Estimates, from a fitted model

For each compound: ML-estimated band-gap energy [eV]; ML-estimated Debye temperature [kelvin]; ML-estimated formation enthalpy [eV/atom]
Sr$_{4}$Al$_{2}$Te$_{2}$Se$_{5}$: 2.4, 220, -1.74
Cs$_{3.96}$Rb$_{0.04}$PbBr$_{6}$: 3.9, 110, -1.75
Ti$_{0.85}$Co$_{0.15}$Cl$_{2}$: 1.6, 250, -1.76
FeAsS$_{0.92}$O$_{0.08}$: 0.16, 570, -0.48
RbTaPN5: 2.9, 320, -0.66
SrVHS: 0.9, 330, -1.12
Cd$_{0.97}$Al$_{0.03}$O: 2.6, 330, -1.39
Al$_{2}$SiTe$_{3}$: 1.9, 200, -0.49
Ni$_{0.17}$Cu$_{0.83}$Co$_{2}$O$_{4}$: 0.8, 430, -1.20
Ba0.75Co0.25CuSF: 2.1, 280, -2.01
Eu$_{8}$Al$_{10}$Bi$_{12}$O$_{41}$: 1.9, 330, -2.57
RbHgBr$_{3}$: 3.0, 130, -1.19
Fe$_{3}$O$_{2}$: 1.4, 400, -1.07
PbS$_{0.75}$Te$_{0.25}$: 0.37, 180, -0.46
Ba$_{6}$CaLu$_{5}$Br$_{3}$O$_{22}$: 3.7, 370, -2.73
Al$_{0.4}$In$_{0.6}$N: 2.4, 510, -0.68
Ce$_{6}$Co$_{4}$TeO$_{12}$: 1.8, 350, -2.87
scandium orthotantalate: 5.1, 510, -3.52
Ga$_{2}$Se$_{0.17}$Te$_{2.83}$: 1.1, 200, -0.55
InAs$_{0.95}$Sb$_{0.05}$: 0.36, 240, -0.28
Li$_{2}$In$_{2}$SnTe$_{2}$S$_{4}$: 2.1, 200, -0.81
Ga0.89In0.11As0.28Sb0.72: 0.62, 270, -0.24
Sr$_{0.3}$Ca$_{0.7}$O: 6.3, 550, -3.23
K$_{2}$CdCl$_{4}$: 5.1, 200, -1.91
CeMnO$_{4}$: 2.0, 470, -2.88
Cu$_{7}$GeSe$_{5}$I$_{0.8}$Cl$_{0.2}$ (No. 216): 1.4, 220, -0.28
Mn$_{0.7275}$Zn$_{0.2425}$S$_{2}$: 1.8, 350, -0.68
Ca$_{2}$Fe$_{0.96}$Ga$_{0.04}$O$_{3}$Cl: 2.2, 410, -2.67
Ho$_{0.36}$Hf$_{0.64}$CoSb: 0.61, 320, -0.76
Co$_{2.68}$Cu$_{0.32}$O$_{4}$: 1.1, 490, -1.24
lutetium sesquiselenide: 2.4, 220, -2.02
Zn3SmSb3 (No. 194): 0.11, 230, -0.46